Surrogate-model predictions

ML-estimated hybrid DFT (HSE06) run on MgO (magnesium oxide), defect pair of B on the Mg site and Co at an interstitial site finished: association energy (B_Mg^{-1} + Co_i^{-1} ⇌ (B_Mg–Co_i)^{-2}, energy released on pairing) = 2.73 eV
surrogate hybrid DFT (HSE06) run on 4H-SiC (P63mc), B on Si's site next to interstitial Li finished: association energy (B_Si^{-1} + Li_i^{+1} ⇌ (B_Si–Li_i)^{0}, energy released on pairing) = 1.28 eV
estimated hybrid DFT (HSE06) run on ZrSiO4 (zirconium silicate) (I41/amd), defect pair of Ga on the Zr site and Cl at an interstitial site finished: association energy (Ga_Zr^{-1} + Cl_i^{+1} ⇌ (Ga_Zr–Cl_i)^{0}, energy released on pairing) = 1.37 eV
ML-hybrid DFT (HSE06) run on cuprite (cuprous oxide), defect pair of W on the Cu site and Cl at an interstitial site finished: association energy (neutral pair from neutral constituents, energy released on pairing) = 1.56 eV
ML-predicted hybrid DFT (HSE06) run on zinc-blende Si0.5Ge0.5 (F-43m), defect pair of Zn on the Si site and a vacant Si site, an ordered alloy finished: association energy (neutral pair from neutral constituents, energy released on pairing) = 0.83 eV
ML-estimated hybrid DFT (HSE06) run on zinc-blende ZnS, defect pair of Al on the Zn site and As on the Zn site finished: association energy (p-type limit, E_F = E_v, energy released on pairing) = -0.26 eV
ML-predicted hybrid DFT (HSE06) run on α-quartz silica, defect pair of B on the Si site and a Si antisite on the O site finished: association energy (n-type limit, E_F = E_c, energy released on pairing) = -0.69 eV
ML-predicted hybrid DFT (HSE06) run on alpha-alumina (R-3c), defect pair of Ge on the Al site and Nb on the Al site finished: association energy (Ge_Al^{-1} + Nb_Al^{-2} ⇌ (Ge_Al–Nb_Al)^{-3}, energy released on pairing) = 0.64 eV
ML-predicted hybrid DFT (HSE06) run on GaAs (gallium arsenide), defect pair of C on the As site and Mn at an interstitial site finished: association energy (neutral pair from neutral constituents, energy released on pairing) = 1.45 eV
ML-estimated hybrid DFT (HSE06) run on ordered Hf0.5Zr0.5O2 (Pc), defect pair of Cu on the Hf site and Sr on the Hf site, an ordered alloy finished: association energy (Cu_Hf^{-1} + Sr_Hf^{-2} ⇌ (Cu_Hf–Sr_Hf)^{-3}, energy released on pairing) = 0.49 eV
ML-predicted hybrid DFT (HSE06) run on AlN (aluminum nitride), defect pair of Re on the Al site and Si on the Al site finished: association energy (Re_Al^{0} + Si_Al^{+1} ⇌ (Re_Al–Si_Al)^{+1}, energy released on pairing) = 0.15 eV
ML-hybrid DFT (HSE06) run on Ge (germanium), defect pair of C on a lattice site and Cu at an interstitial site finished: association energy (C_Ge^{0} + Cu_i^{+1} ⇌ (C_Ge–Cu_i)^{+1}, energy released on pairing) = 0.03 eV
ML-estimated hybrid DFT (HSE06) run on 2H-tungsten diselenide, defect pair of Re on the W site and Ta on the W site finished: association energy (Re_W^{+1} + Ta_W^{-1} ⇌ (Re_W–Ta_W)^{0}, energy released on pairing) = 0.37 eV
surrogate hybrid DFT (HSE06) run on rutile tin dioxide, defect pair of Y on the Sn site and Ni at an interstitial site finished: association energy (Y_Sn^{-1} + Ni_i^{+1} ⇌ (Y_Sn–Ni_i)^{0}, energy released on pairing) = 0.82 eV
surrogate hybrid DFT (HSE06) run on CaF2 (Fm-3m), P on F's site next to Si on Ca's site finished: association energy (neutral pair from neutral constituents, energy released on pairing) = 6.71 eV
ML-hybrid DFT (HSE06) run on Si (silicon), defect pair of Cr at an interstitial site and Cu at an interstitial site finished: association energy (neutral pair from neutral constituents, energy released on pairing) = 0.66 eV
surrogate hybrid DFT (HSE06) run on monoclinic ZrO2 (P21/c), Be on Zr's site next to interstitial H finished: association energy (n-type limit, E_F = E_c, energy released on pairing) = 0.06 eV
ML-predicted hybrid DFT (HSE06) run on cubic diamond (carbon), defect pair of B on a lattice site and Fe at an interstitial site finished: association energy (B_C^{-1} + Fe_i^{+1} ⇌ (B_C–Fe_i)^{0}, energy released on pairing) = 1.45 eV
surrogate hybrid DFT (HSE06) run on beta-Si3N4 (P63/m), Ca on Si's site next to Te on N's site finished: association energy (Ca_Si^{-1} + Te_N^{+1} ⇌ (Ca_Si–Te_N)^{0}, energy released on pairing) = 2.23 eV
surrogate hybrid DFT (HSE06) run on AlAs (aluminum arsenide), defect pair of Mg on the Al site and Ni at an interstitial site finished: association energy (Mg_Al^{-1} + Ni_i^{0} ⇌ (Mg_Al–Ni_i)^{-1}, energy released on pairing) = 0.22 eV
ML-estimated hybrid DFT (HSE06) run on cubic BAs (F-43m), Ag on B's site next to In on B's site finished: association energy (Ag_B^{+1} + In_B^{0} ⇌ (Ag_B–In_B)^{+1}, energy released on pairing) = 0.11 eV
ML-predicted hybrid DFT (HSE06) run on HfO2 (hafnium oxide) (Pca21), defect pair of S on the O site and Ti on the Hf site finished: association energy (S_O^{0} + Ti_Hf^{0} ⇌ (S_O–Ti_Hf)^{0}, energy released on pairing) = 0.79 eV
ML-predicted hybrid DFT (HSE06) run on ZnTe (F-43m), Be on Zn's site next to a vacancy of Te finished: association energy (neutral pair from neutral constituents, energy released on pairing) = 0.09 eV
ML-estimated hybrid DFT (HSE06) run on 2H-WS2 (P63/mmc), Mg on W's site next to Mo on W's site finished: association energy (Mg_W^{-3} + Mo_W^{0} ⇌ (Mg_W–Mo_W)^{-3}, energy released on pairing) = -0.14 eV